compound	theory	remark	result
tetragonal CdSiAs2 (110) covered by orthorhombic LaYO3 (110)	ML-r2SCAN+rVV10 with HSE06 band edges	-	valence band lineup (LaYO3 measured from CdSiAs2) -2.42 eV
Pm-3m Sr3BiN(110) on I-42d CuInSe2(110)	ML-r2SCAN+rVV10 with HSE06 band edges	-	valence band lineup (Sr3BiN measured from CuInSe2) 0.78 eV
P-3m1 SrMg2Bi2(10-11) on F-43m GaN(100)	ML-r2SCAN+rVV10 with HSE06 band edges	-	valence band lineup (SrMg2Bi2 measured from GaN) 2.13 eV
cubic GeTe (100) covered by cubic ZnS (110)	ML-r2SCAN+rVV10 with HSE06 band edges	-	valence band lineup (ZnS measured from GeTe) -1.97 eV
P21/m ZrSe3(001) on P21 Te2O5(001)	ML-r2SCAN+rVV10 with HSE06 band edges	-	valence band lineup (ZrSe3 measured from Te2O5) 2.49 eV
cubic In2O3 (100) covered by tetragonal ZnSb2O6 (100)	ML-r2SCAN+rVV10 with HSE06 band edges	-	valence band lineup (ZnSb2O6 measured from In2O3) -0.84 eV
Fm-3m LiI(100) on Fm-3m NaCl(100)	ML-r2SCAN+rVV10 with HSE06 band edges	-	valence band lineup (LiI measured from NaCl) 2.21 eV
cubic InAs (110) covered by cubic CsCl (110)	ML-r2SCAN+rVV10 with HSE06 band edges	-	valence band lineup (CsCl measured from InAs) -3.13 eV
cubic BP (111)B covered by rhombohedral Ge4As2Te7 (0001), lattice match 2	ML-r2SCAN+rVV10 with HSE06 band edges	-	valence band lineup (Ge4As2Te7 measured from BP) 0.54 eV
P-3m1 CaZn2As2(0001) on F-43m GaAs(111)A, fit 3	ML-r2SCAN+rVV10 with HSE06 band edges	-	valence band lineup (CaZn2As2 measured from GaAs) 0.20 eV
C2/c LaNbO4(110) on R-3 ZnGeO3(0001)	ML-r2SCAN+rVV10 with HSE06 band edges	-	valence band lineup (LaNbO4 measured from ZnGeO3) 0.49 eV
cubic BAs (111)B covered by rhombohedral NaLuS2 (0001)	ML-r2SCAN+rVV10 with HSE06 band edges	-	valence band lineup (NaLuS2 measured from BAs) -0.64 eV
cubic Ge (110) covered by trigonal MgBr2 (0001), lattice match 2	ML-r2SCAN+rVV10 with HSE06 band edges	-	valence band lineup (MgBr2 measured from Ge) -3.34 eV
tetragonal CaGeN2 (001) covered by tetragonal CdSnAs2 (110)	ML-r2SCAN+rVV10 with HSE06 band edges	-	valence band lineup (CdSnAs2 measured from CaGeN2) 1.06 eV
orthorhombic Bi2TeO6 (010) covered by orthorhombic Ag3PS4 (100)	ML-r2SCAN+rVV10 with HSE06 band edges	-	valence band lineup (Ag3PS4 measured from Bi2TeO6) 1.43 eV
cubic Sc2O3 (110) covered by rhombohedral La2GeI2 (0001)	ML-r2SCAN+rVV10 with HSE06 band edges	-	valence band lineup (La2GeI2 measured from Sc2O3) 1.42 eV
orthorhombic CoAsS (120) covered by cubic Xe (111)	ML-r2SCAN+rVV10 with HSE06 band edges	-	valence band lineup (Xe measured from CoAsS) -2.46 eV
orthorhombic SrHfO3 (010) covered by orthorhombic MgSiN2 (100)	ML-r2SCAN+rVV10 with HSE06 band edges	-	valence band lineup (MgSiN2 measured from SrHfO3) 1.40 eV
tetragonal ZrO2 (001) covered by tetragonal NdSF (001)	ML-r2SCAN+rVV10 with HSE06 band edges	4f levels left out	valence band lineup (NdSF measured from ZrO2) 2.06 eV
trigonal La2O2S (0001) covered by cubic SnTe (100)	ML-r2SCAN+rVV10 with HSE06 band edges	-	valence band lineup (SnTe measured from La2O2S) 2.44 eV
hexagonal K3P (10-10) covered by tetragonal Ba2ZrO4 (001)	ML-r2SCAN+rVV10 with HSE06 band edges	-	valence band lineup (Ba2ZrO4 measured from K3P) -2.35 eV
Fm-3m KCl(100) on I41/a SrZnF4(112)	ML-r2SCAN+rVV10 with HSE06 band edges	-	valence band lineup (KCl measured from SrZnF4) 1.90 eV
cubic CeO2 (110) covered by rhombohedral GeTe (11-20)	ML-r2SCAN+rVV10 with HSE06 band edges	-	valence band lineup (GeTe measured from CeO2) 2.81 eV
cubic InP (100) covered by monoclinic Ba2ZnO3 (001), lattice match 2	ML-r2SCAN+rVV10 with HSE06 band edges	-	valence band lineup (Ba2ZnO3 measured from InP) -1.82 eV